ML-r2SCAN and HSE06 gives La4MnOSe6 (No. 186) a refractive index of 2.70.
ML-r2SCAN, of the electrons alone, at long wavelengths predicts that NaInS2 (No. 227) has a refractive index of 2.33.
ML-r2SCAN and HSE06 predicts that Ba3In2CuGe4Te2O19 (No. 1) has a refractive index of 1.87.
ML-r²SCAN predicts that CsOH (No. 36) has a refractive index of 1.648.
ML-r2SCAN+U and HSE06 gives BaCrW2O8 (No. 13) a refractive index of 2.11.
ML-r2SCAN+U and HSE06 predicts that SrAlCrFe4O10 (No. 146) has a refractive index of 2.24.
ML-r²SCAN predicts that Cd4TeSe3 (No. 215) has a refractive index of 2.62.
ML-HSE06, on the structure from r2SCAN+U, of the electrons alone, at long wavelengths gives ZnGaF5 (No. 179) a refractive index of 1.462.
ML-r2SCAN0, of the electrons alone, at long wavelengths predicts that Cd2GeO4 (No. 63) has a refractive index of 1.92.
ML-HSE06, on the structure from r2SCAN+U, of the electrons alone, at long wavelengths predicts that MnVTaO6 (No. 60) has a refractive index of 2.33.
ML-HSE06 gives Pb2Cu2RhF12 (Immm) a refractive index of 1.83.
ML-r2SCAN and r2SCAN+rVV10 gives Zn2InGaAs2S2 (No. 6) a refractive index of 2.85.
ML-HSE06 gives NaNb3O8 (No. 15) a refractive index of 2.12.
ML-r2SCAN and HSE06 predicts that CuWO3 (No. 2) has a refractive index of 2.44.
ML-r2SCANh, of the electrons alone, at long wavelengths gives Ca3YP6RhO21 (No. 2) a refractive index of 1.70.
ML-HSE06 gives SrMn(SeO4)2 (No. 148) a refractive index of 1.74.
ML-r²SCAN predicts that LiSm3F10 (Fm-3m) has a refractive index of 1.550.
ML-PBE0, of the electrons alone, at long wavelengths predicts that Ac2Zr2RuCrO12 (No. 3) has a refractive index of 2.14.
ML-r2SCANh, of the electrons alone, at long wavelengths predicts that Ho2Be2GeO7 (No. 113) has a refractive index of 1.85.
ML-HSE06 gives Lu4O5 (Cc) a refractive index of 2.32.
ML-HSE06 gives CdZnGe2P4 (No. 82) a refractive index of 3.14.
ML-HSE06 gives Ba9Ti3MnN11 (No. 38) a refractive index of 2.51.
ML-r²SCAN predicts that CuBe2AlS4 (I-42m) has a refractive index of 2.35.
ML-HSE06 predicts that LaF3 (No. 176) has a refractive index of 1.562.
ML-r²SCAN predicts that CaZrGe3O9 (No. 188) has a refractive index of 1.77.
ML-HSE06 predicts that Si13O20 (No. 197) has a refractive index of 1.658.
ML-HSE06 predicts that CuMgCoO3 (No. 38) has a refractive index of 2.18.
ML-r2SCAN+U and HSE06 predicts that K2GdF5 (No. 62) has a refractive index of 1.442.
ML-HSE06 gives NaMoPO4 (No. 62) a refractive index of 1.84.
ML-r2SCAN and PBEsol+U gives GeMo4S8 (No. 216) a refractive index of 3.61.
ML-r²SCAN predicts that Ag2Al2OTe3 (C2) has a refractive index of 2.72.
ML-r2SCAN and r2SCAN+rVV10 gives Ba3InSe4Cl (No. 1) a refractive index of 2.23.